Q: What does ML-r2SCAN and r2SCAN+rVV10 give for C6H12CaS14P2 (P-1, No. 2)?
A: The static relative permittivity is 4.91.

Task: estimate the ML-r2SCAN and r2SCAN+rVV10 result for CdS4SiSr (I-4, No. 82).
Answer: static relative permittivity 11.3

Q: What does ML-r2SCAN give for Sr2GaSbO6 (P21/c)?
A: The static relative permittivity is 17.5.

Q: What does ML-r2SCAN+U and HSE06 give for BH5Mn (P1, No. 1)?
A: The static relative permittivity is 6.41.

Task: estimate the ML-r2SCAN result for bismuth copper oxide (BiCuO3) (Pnma, No. 62).
Answer: static relative permittivity 17.6

Q: What does ML-r2SCAN give for Na2ZnSnGe4 (Cc)?
A: The static relative permittivity is 24.7.

Q: What does ML-r2SCAN give for Ag2F2RaS2Sr (P4mm, No. 99)?
A: The static relative permittivity is 16.5.

Q: What does ML-r2SCAN give for strontium bismuth gadolinium oxide (Sr3BiGdO6) (P-1, No. 2)?
A: The static relative permittivity is 22.0.

Task: estimate the ML-r2SCAN result for CaO6PbTe (P-31c, No. 163).
Answer: static relative permittivity 10.5

Q: What does ML-r2SCAN and r2SCAN+rVV10 give for lead(II) hydroxide (P-3m1, No. 164)?
A: The static relative permittivity is 24.6.

Q: What does ML-r2SCAN give for potassium thallium oxide (KTlO2) (R-3m, No. 166)?
A: The static relative permittivity is 13.6.

Q: What does ML-r2SCAN give for Cd3Cl15H4Mg2Na9 (I-4, No. 82)?
A: The static relative permittivity is 7.6.

Q: What does ML-r2SCAN+U and HSE06 give for magnesium vanadium iron oxide (Mg21V2Fe11O40) (R3, No. 146)?
A: The static relative permittivity is 12.9.

Q: What does ML-r2SCAN give for Ra10Ca2Nb4CdO23 (Cmc21)?
A: The static relative permittivity is 32.5.

Task: estimate the ML-r2SCAN+U and HSE06 result for FeLaO6SnZn (Pc, No. 7).
Answer: static relative permittivity 19.9

Task: estimate the ML-r2SCAN+U and HSE06 result for thorium cobalt manganese oxide (Th2CoMnO6) (P21/c, No. 14).
Answer: static relative permittivity 24.2